Sr2ZnSb2 (space group Ibam, #72), Zn vacancy (VZn) by ML-HSE06 (remark: further charges may be stable) -> acceptor ionization energy (0/-1) 0.00 eV
GaCoNiOsF9 (space group I4/mcm, #140) by ML-r2SCAN+U -> E_form -2.14 eV per atom
palladium containing dissolved gallium at 550 kelvin by ML-r2SCAN -> intergranular segregation free energy -0.26 eV
NdInGeS4 (space group P21, #4), P atom occupying a S lattice site (PS), at the defect's most favorable μ limit by ML-r2SCAN+rVV10 with HSE06 band edges (remark: further charges may be stable) -> formation energy with the Fermi level at midgap 0.94 eV
La3HgBiS7 (space group P63, #173), Bi on the Hg site (BiHg) by ML-DD-RSH-CAM (remark: further charges may be stable) -> (+1/0) donor level above the valence band 2.12 eV
V2OS3 (space group Pm) by ML-r2SCAN -> direction-averaged coefficient of linear thermal expansion (CLTE) at 300 K 12.4 ×10⁻⁶ K⁻¹
ZnSc3InGa4SnO15 (space group P21, #4) by ML-r2SCAN -> ion-clamped dielectric constant (r²SCAN) 3.97
rhombohedral Fe2O3(01-12) grown on tetragonal Cu2CdSnS4(001) by ML-r2SCAN+rVV10 with HSE06 band edges -> VBM of the film relative to the substrate -1.32 eV
C11H17Cl3O4 (space group P-4, #81) by ML-r2SCAN+rVV10 -> shear modulus G 5.5 GPa
Ta–Se glass (7 at.% Ta and 93 at.% Se) by ML-r2SCAN+rVV10 (remark: a learned potential made the glass) -> dens. 4.45 g cm⁻³
Sc5Si3 on 3C-SiC(100) by ML-r2SCAN -> interfacial energy γ 1.85 J/m2
Hf0.58Al0.21La0.21Ox glass by ML-r2SCAN+rVV10 (remark: a learned potential made the glass) -> dens. 7.66 g cm⁻³
TlNiF3(10-11) (space group R-3m, #166), from the bulk band edges by ML-HSE06 -> valence band maximum below the vacuum level 6.92 eV
ZnS1−xSex (x = 0.6875)/Zn0.375Mg0.625S0.5Se0.3125Te0.1875 heterostructure (substrate: GaAs(110)) by ML-HSE06 + spin-orbit coupling (remark: this method failed a lab check) -> VBM of the first layer relative to the second layer 0.02 eV
Si1−xGex (x = 0.75)/Si1−xGex (x = 0.1875) heterostructure (substrate: Si0.75Ge0.25(001)) by ML-HSE06 + spin-orbit coupling (remark: this method failed a lab check) -> CBM of the second layer relative to the first layer -0.28 eV
Yb3NdLu3RhO12 (space group Cm, #8) by ML-r2SCAN+U (remark: without LO-TO splitting) -> ω_max(Γ) 661 1/cm
Pd2In2S7(110) (space group Fd-3m, #227) by ML-r2SCAN+U -> valence band maximum below the vacuum level 5.68 eV
ZrFeSb(100) (space group Pnma, #62) by ML-r2SCAN+rVV10 -> surface energy per unit area 1.76 J/m2
La(111)/Zr-terminated SrZrO3(101) (orthorhombic perovskite structure) stack by ML-r2SCAN+rVV10 (remark: this method failed a lab check) -> work of separation 1.61 J/m2
CsRb2Rh3O6 (space group C2) by ML-r2SCAN -> shear modulus G 21.8 GPa
Re14NiIrW2(10-10) (space group P6/mmm, #191) by ML-r2SCAN+rVV10 -> electron work function 4.93 eV
Sb2H9ClFeN3O3S (space group P-1, #2) by ML-r2SCAN+rVV10 -> electron effective mass 13.8 mₑ
Sc2PbS4 (space group C2/m, #12) by ML-r2SCAN -> shear modulus G 30.4 GPa
In0.1875Ga0.8125As0.25P0.75/AlxGa1−xP (x = 0.375) heterostructure (substrate: GaAs(001)) by ML-HSE06 + spin-orbit coupling (remark: this method failed a lab check) -> CBM of the second layer relative to the first layer -0.27 eV
Ge–As–Sb glass (44 at.% Ge, 21 at.% As and 35 at.% Sb) by ML-r2SCAN+rVV10 (remark: a learned potential made the glass) -> formation energy 0.14 eV per atom
β-AlInxGa1−xO3 (x = 0.25)/β-Al0.75In0.5Ga0.75O3 heterostructure (substrate: β-AlGaO3(−201)) by an ML model of a dielectric-dependent hybrid + spin-orbit coupling (remark: this method failed a lab check) -> CBM of the second layer relative to the first layer -0.50 eV
YPa3S9 (space group P21, #4) by an ML model of an optimally tuned hybrid with spin-orbit coupling -> predicted band gap 1.80 eV
Tl3TcBr7 (space group Cm) by ML-r2SCAN+rVV10 -> mh* 2.00 mₑ
Si/Si0.40625Ge0.5Sn0.09375 on Si(001) by ML-HSE06 + spin-orbit coupling (remark: this method failed a lab check) -> VBM of the first layer relative to the second layer -0.85 eV
As6O13 (space group P21/m) by ML-r2SCAN (remark: without LO-TO splitting) -> ω_max(Γ) 965 1/cm
Ti2W3Ni (space group P4/mmm) by ML-r2SCAN -> Drude plasma frequency 4.35 eV
KCuTe2 (space group Cmcm, #63) by ML-HSE06 -> predicted band gap 0.04 eV